Sr2GaSi2N5 (001) surface (P1); ML-r2SCAN meta-GGA; valence band maximum below the vacuum level 3.5 eV
Zn0.375Cd0.625S0.0625Se0.9375–In0.3125Ga0.6875As0.75Sb0.25 heterointerface, (001) orientation, at the in-plane lattice constant of In0.75Al0.25As; ML-HSE06 + spin-orbit coupling (remark: this method failed a lab check); CBO (In0.3125Ga0.6875As0.75Sb0.25 relative to Zn0.375Cd0.625S0.0625Se0.9375) -0.1 eV
BiFeTe (Pmn21); ML-r2SCAN meta-GGA; predicted VBM–CBM gap 0.0 eV
RaRe2O8 (I-4m2); ML-r2SCAN+rVV10; electron effective mass m* 2.5 m0
P63/mmc Mg(10-10) on Fm-3m Li2Se(110); ML-r2SCAN+rVV10 with HSE06 band edges (remark: this method failed a lab check); barrier height ΦBn 1.1 eV
a-SiO2/(Sn,Ba)Ox/a-HfO2 (Sn:Ba = 75:25 in the interlayer); ML-r2SCAN meta-GGA (remark: a learned potential made the glass; this method failed a lab check; the HfO2 is largely crystalline); threshold voltage shift -0.44 V
AlN(10-10)–ZrNi interface; ML-r2SCAN with HSE06 band edges (remark: this method failed a lab check); barrier height ΦBn 2.6 eV
2L-HfCl2; ML-r2SCAN+rVV10 (remark: this method failed a lab check); work of separation 0.26 J/m²
AlAs(001)–Ba interface; ML-r2SCAN meta-GGA; specific interfacial energy -1.6 J/m²
Hf5Ge3(0001) grown on hexagonal Si3N4(0001); ML-r2SCAN+rVV10 (remark: this method failed a lab check); work of separation 3.8 J/m²
Nb2O5 (Pnma); ML-HSE06 hybrid DFT; formation enthalpy -2.7 eV/atom
Ir2Si on SiGe(110); ML-r2SCAN with HSE06 band edges (remark: this method failed a lab check); barrier height ΦBn 0.8 eV
BAsO4 (P3121), Si atom occupying an As lattice site, in the growth environment that most promotes this defect; ML-r2SCAN with HSE06 band edges (remark: further charges may be stable); midgap formation energy 0.6 eV
Hf5Ge3 on diamond(111); ML-r2SCAN with HSE06 band edges (remark: this method failed a lab check); barrier height ΦBn 4.1 eV
Ag3Zr2Si3P6 (I-43m); ML-r2SCAN meta-GGA; mean linear CTE at 300 K 11 10⁻⁶/K
SnNbO4 (Cm), Cd interstitial; an ML model of the study of a defect (r2SCAN, against HSE06's band edges) (remark: further charges may be stable); defect formation energy at mid-gap under the most favorable growth conditions 1.5 eV
Ba2Sc4P9O24 (C2); ML-r2SCAN+U; hole effective mass mh* 8 m0
CoPt(100)/AlSb(110) interface; ML-r2SCAN+rVV10 with HSE06 band edges (remark: this method failed a lab check); barrier height ΦBn 1.0 eV
Lu3AlO6 (R-3), Al-site vacancy; ML-r2SCAN with HSE06 band edges (remark: further charges may be stable); charge-state transition level (+1/0) referenced to the VBM 1.0 eV
SiO2-Bi2O3 glass (molar ratio 69.3:30.7); ML-r2SCAN meta-GGA (remark: a learned potential made the glass); ε(0) 13
PdBi2/ML MoTe2 junction; ML-r2SCAN+rVV10; work per unit area to rigidly separate the interface 0.3 J/m²
Ra2MgGe2O7 (P-421m), N atom occupying an O lattice site, in the growth environment that most promotes this defect; ML-r2SCAN with HSE06 band edges (remark: further charges may be stable); midgap formation energy 2.6 eV
Cu2GaAlTe2S2 (C2), S-site vacancy; ML-HSE06 hybrid DFT (remark: further charges may be stable); charge-state transition level (0/-1) referenced to the VBM 1.2 eV
BaSrBr4 (I41/a); ML-HSE06 hybrid DFT; predicted VBM–CBM gap 5.7 eV
SrZn(BO3)F (P-6), B-site vacancy; ML-r2SCAN with HSE06 band edges (remark: further charges may be stable); charge-state transition level (0/-1) referenced to the VBM 2.7 eV
Sr-terminated orthorhombic perovskite-type SrHfO3(101) covered by Pd(111); ML-r2SCAN+rVV10 with HSE06 band edges; barrier height ΦBn 3.3 eV
S76Te24 glass; ML-r2SCAN+D3 (remark: a learned potential made the glass); ΔEf 0.1 eV/atom
AgCuZnMnTe4 (114) surface (I-4); ML-r2SCAN+rVV10; specific surface energy 0.5 J/m²
Th2Si3Ni3Pt10 (P1); ML-r2SCAN meta-GGA; predicted VBM–CBM gap 0.0 eV
NaCaPS4 (Pnma), (101) surface, from the bulk band edges; ML-r2SCAN+rVV10; valence band maximum below the vacuum level 5.6 eV
BaYAlTiO6 (010) surface (Pc); ML-r2SCAN meta-GGA; specific surface energy 1.2 J/m²
Rb2NaAlF6 (P-6); ML-r2SCAN meta-GGA; hole effective mass mh* 21 m0